Surrogate-model predictions

{"compound": "PaN(100) [Fm-3m] grown on IrO2(110) [P42/mnm]", "method": "ML-predicted r²SCAN+rVV10", "work of separation [J/m2]": 4.92}
{"compound": "Fd-3m LaPt2(110) on F-43m ScPtSb(110)", "method": "ML-predicted r²SCAN+rVV10", "remark": "this method failed a lab check: work of separation", "work of separation [J/m2]": 2.27}
{"compound": "NiSi(001) [Pnma] grown on Bi4Se3(0001) [R-3m]", "method": "ML-predicted r²SCAN+rVV10", "work of separation [J/m2]": 0.87}
{"compound": "Ni2B(101) [I4/mcm] grown on ScGe(001) [Cmcm]", "method": "ML-predicted r²SCAN+rVV10", "work of separation [J/m2]": 3.19}